Provenance: each value below was estimated by a machine-learned model emulating the named method, and none was calculated or measured. Some random noise has been added.

Q: What is the ML-estimated r2SCAN segregation energy for the ErAu/SiGe(110) heterointerface hosting Au at an interstitial site (remark: an idealized interface)? A: about -3.8 eV.
ML-estimated r2SCAN segregation energy (minimum dopant energy over interface sites minus its energy within the semiconductor) for substitutional Be on the Si site at the interface that Si(110) forms with Ir (remark: an idealized interface): -1.91 eV.
We report the ML-estimated r2SCAN segregation energy per dopant atom for the Zr2Si/Ge(001) interface with interstitial Fe (remark: an idealized interface) as -2.91 eV.
The ML-estimated r2SCAN dopant segregation energy (positive if the dopant prefers the semiconductor interior to every interface site) for one Se atom in place of a host Ge atom at the interface of CaGe (CrB type) on Ge(001) (remark: an idealized interface) is about -2.9 eV.
Q: What is the ML-estimated r2SCAN interface segregation energy for a single N atom replacing Ge at the WSi2/Ge(110) interface (remark: an idealized interface)? A: -2.5 eV.
ML-estimated r2SCAN | C on a host lattice site at the plane of contact between ZrGe2 (C49) and Ge(111) (remark: an idealized interface) | solute segregation energy (energy with the dopant at its preferred interface site less that with it in the semiconductor) | about -1.0 eV
Our ML-estimated r2SCAN estimate of the interface segregation energy for Sn on a host lattice site at the interface that Si(111) forms with Pd5In3 (remark: an idealized interface) is -0.48 eV.
ML-estimated r2SCAN predicts the bulk-to-interface transfer energy (dopant energy at the best interface site minus that in the semiconductor) for the Nb4N5 (relaxed from COD 1539323)/Si(001) interface with substitutional Se on the Si site (remark: an idealized interface) to be -1.8 eV.
Within the ML-estimated r2SCAN approximation, the segregation energy (best interface site versus semiconductor bulk, negative values favour pile-up) for the MgGa2/Si(111) heterointerface hosting a substitutional Ge atom (remark: an idealized interface) takes the value about -0.4 eV.
Note that the ML-estimated r2SCAN solute segregation energy (energy with the dopant at its preferred interface site less that with it in the semiconductor) for the TaC/SiGe(110) heterointerface hosting Hf at an interstitial site (remark: an idealized interface) is -3.7 eV.
Property: segregation energy per atom (most stable interface position minus a position inside the semiconductor); system: one Li atom in an interstitial position in the interfacial region of amorphous CaO/Si(001) (remark: an idealized interface; a learned potential made the glass); ML-estimated r2SCAN value: -1.2 eV.
